Estimates, from a fitted model

For each compound: ML-estimated refractive index; ML-estimated volume per atom [Å³ per atom]
LaC$_{5}$HO$_{7}$ = 1.7, 12.04
LiZn$_{4}$SbO$_{7}$ = 1.9, 10.84
N$_{2}$H$_{8}$SeCl$_{6}$ = 1.8, 15.01
BiClF = 2.2, 20.7
P6$_{3}$/m Ba$_{5}$P$_{3}$O$_{12}$I = 1.7, 17.45
PrTaSiO6 = 2.0, 12.99
Na$_{2}$Li$_{4}$MoO$_{6}$ = 1.8, 11.15
K$_{3}$YSb$_{2}$IF$_{23}$ = 1.4, 16.24